Surrogate-model predictions

- 4H-silicon carbide, pair made of I substituting for Si and a Si-on-C antisite: ML-DFT-HSE06 binding energy Eb (positive if bound) for (I_Si–Si_C)^••• from I_Si^••• + Si_C^× 0.84 eV
- monoclinic hafnium oxide, pair made of Fe substituting for Hf and a F interstitial defect: ML-DFT-HSE06 (remark: shallow levels aren't counted) (2-/3-) defect level above the top of the valence band 3.55 eV
- wurtzite gallium nitride, pair made of Hf substituting for Ga and a Mn interstitial defect: ML-DFT-HSE06 binding energy Eb (positive if bound) for (Hf_Ga–Mn_i)^••• from Hf_Ga^• + Mn_i^•• -0.88 eV
- tetragonal hafnium silicate (I41/amd), vacancy-mediated S diffusion on the O sublattice, zircon-type, 1+ charge state: estimated DFT-HSE06 migration barrier 3.38 eV
- zinc-blende Si0.5Ge0.5, pair made of Au substituting for Ge and Li substituting for Ge, ordered alloy phase: ML-predicted DFT-HSE06 (remark: shallow levels aren't counted) (2-/3-) defect level above the top of the valence band 1.09 eV
- beta-gallium oxide (C2/m), pair made of Li substituting for Ga and the Ga self-interstitial: estimated DFT-HSE06 binding energy Eb (positive if bound) for neutral pair from neutral constituents 8.34 eV
- Al2O3 (C2/m), Se migration by the vacancy mechanism, θ-phase, on O's site, paired with a vacancy of O, charge 0: ML-estimated DFT-HSE06 migration barrier 4.33 eV